Machine-learning estimates, not calculations

formula	functional	remark	work of separation [J/m2]
half-Heusler LiZnP(110)/tetragonal CuGaSe₂(103)	surrogate r2SCAN+rVV10	-	0.75
Fm-3m Rh2P(111) on P2/c ZnWO4(110)	surrogate r2SCAN+rVV10	this method failed a lab check: work of separation	1.22
cubic In₂O₃(100)/tetragonal BaS₃(001)	surrogate r2SCAN+rVV10	-	1.15
I4/mmm TiAl3(001) on Pm-3n Nb3Pt(110)	surrogate r2SCAN+rVV10	-	4.07
cubic ZrC(100)/orthorhombic Na₂PtO₂(001)	surrogate r2SCAN+rVV10	this method failed a lab check: work of separation	0.64
α-MoB(001)/rhombohedral BiI₃(0001)	surrogate r2SCAN+rVV10	this method failed a lab check: work of separation	0.5
Fm-3m Pb(110) on I41md NbP(001)	surrogate r2SCAN+rVV10	-	2.54
tetragonal PbTiO₃(100)/orthorhombic Bi₂O₂S(110)	surrogate r2SCAN+rVV10	-	0.99
orthorhombic Ag₃Sn(100)/rhombohedral B₆P(0001)	surrogate r2SCAN+rVV10	this method failed a lab check: work of separation	2.47
cubic Nb₃Ge(110)/cubic BaTe(100)	surrogate r2SCAN+rVV10	this method failed a lab check: work of separation	1.14
CuAu(101)/tetragonal zirconia-type ZrO₂(101) interface	surrogate r2SCAN+rVV10	this method failed a lab check: a work of adhesion's change between two substrates	0.82
C15 LuIr₂(110)/C15 PrMg₂(110)	surrogate r2SCAN+rVV10	-	3.7